Surrogate-model predictions

Task: estimate the estimated r2SCAN+rVV10 result for hexagonal Si3N4(10-10)/rhombohedral BaSnF6(10-10).
Answer: work per unit area to separate the interface into two free surfaces 0.9 J/m^2

Task: estimate the estimated r2SCAN+rVV10 result for hexagonal WC(10-11)/α-Ga(100).
Answer: work per unit area to separate the interface into two free surfaces 2.99 J/m^2

Q: What does estimated r2SCAN+rVV10 give for Fm-3m Co2MnGe(110) on I-42d CdSiAs2(110) (remark: this method failed a lab check: work of separation)?
A: The work per unit area to separate the interface into two free surfaces is 2.18 J/m^2.

Q: What does estimated r2SCAN+rVV10 give for P6/mmm BaAg5(0001) on P63/mmc MnSb(10-10)?
A: The work per unit area to separate the interface into two free surfaces is 1.34 J/m^2.

Task: estimate the estimated r2SCAN+rVV10 result for rhombohedral Ti8C5(0001)/cubic BP(111)A (remark: this method failed a lab check: work of separation).
Answer: work per unit area to separate the interface into two free surfaces 4.94 J/m^2

Q: What does estimated r2SCAN+rVV10 give for fcc Pt(110)/monoclinic MgWO4(010) (remark: this method failed a lab check: work of separation)?
A: The work per unit area to separate the interface into two free surfaces is 1 J/m^2.

Q: What does estimated r2SCAN+rVV10 give for cubic Fe3O4(100)/B27-TiB(001)?
A: The work per unit area to separate the interface into two free surfaces is 3.96 J/m^2.

Q: What does estimated r2SCAN+rVV10 give for Ccce AuSn4(001) on Pnnm PtGe2(010)?
A: The work per unit area to separate the interface into two free surfaces is 1.52 J/m^2.

Task: estimate the estimated r2SCAN+rVV10 result for hexagonal Ti5Si3(10-10)/trigonal GaAsO4(01-12) (remark: this method failed a lab check: work of separation).
Answer: work per unit area to separate the interface into two free surfaces 3.98 J/m^2

Q: What does estimated r2SCAN+rVV10 give for the Ni(111)/rock salt-type TaN(110) interface (remark: this method has passed no lab check, and failed one on pairs that react)?
A: The reversible work per unit area to separate the interface into two free surfaces is 3.95 J/m^2.

Q: What does estimated r2SCAN+rVV10 give for the Ce(111)/Ti-terminated Ti5Si3(0001) interface (remark: this method has passed no lab check, and failed one on pairs that react)?
A: The reversible work per unit area to separate the interface into two free surfaces is 2.65 J/m^2.

Q: What does estimated r2SCAN+rVV10 give for Pnma Ca3SiO(110) on P63/mmc InGaO3(10-10)?
A: The work per unit area to separate the interface into two free surfaces is 1.6 J/m^2.

Task: estimate the estimated r2SCAN+rVV10 result for cubic LuMg(110)/marcasite-type NiSb2(010).
Answer: work per unit area to separate the interface into two free surfaces 2.48 J/m^2

Task: estimate the estimated r2SCAN+rVV10 result for delafossite PtCoO2(0001)/hexagonal ScTe(10-13).
Answer: work per unit area to separate the interface into two free surfaces 4.42 J/m^2

Task: estimate the estimated r2SCAN+rVV10 result for I4/mmm HfH2(101) on C2/m Lu2Si2O7(010) (remark: this method failed a lab check: work of separation).
Answer: work per unit area to separate the interface into two free surfaces 1.06 J/m^2

Q: What does estimated r2SCAN+rVV10 give for hexagonal NbSe2(0001)/antiperovskite Ti3AlN(100)?
A: The work per unit area to separate the interface into two free surfaces is 1.93 J/m^2.